formula; symmetry; system; theory; frequency below which heat is carried (90%) [cm-1]
Ba2SrCr2O6; P212121; at 300 K; ML-r2SCAN+U; 233
TiIn(BO3)2; P-1; calculated at 300 K; ML-r2SCAN+U; 228
Ra2VO(PO4)2; C2/c; calculated at 300 K; ML-r2SCAN+U; 313
cesium dysprosium mercury telluride CsDyHgTe3; Cmcm; calculated at 300 K; ML-r2SCAN+rVV10; 74.3
copper cadmium germanium sulfide (Cu2CdGeS4); Pmn21; calculated at 300 K; ML-r²SCAN; 61.0
aluminum uranium oxide Al2UO6; P-31m; calculated at 300 K; ML-r2SCAN+U; 335
antimony sulfide (Sb2S3); P21/c; calculated at 300 K; ML-r2SCAN+rVV10; 93
Mg15HgGe8Si8N32; P1; at 300 K; ML-r²SCAN; 191
Sr2Ni(PSe4)2; C2/m; at 300 K; ML-r²SCAN; 116
potassium thallium technetium chloride KTlTcCl6; Fm-3m; calculated at 300 K; ML-r2SCAN+rVV10; 112
ytterbium ruthenium hydride Yb2RuH6; Fm-3m; calculated at 300 K; ML-r²SCAN; 108
lutetium trifluoride (LuF3); R-3c; calculated at 300 K; ML-r²SCAN; 162
rubidium potassium magnesium hydride RbKMgH4; Cmcm; calculated at 300 K; ML-r²SCAN; 140
NbO(AsO4); P4/n; calculated at 300 K; ML-r²SCAN; 244
sodium yttrium copper selenide NaY2CuSe4; Cmcm; calculated at 300 K; ML-r²SCAN; 110
CaNi2O3(O2); Pmmn; calculated at 300 K; ML-r2SCAN+U; 204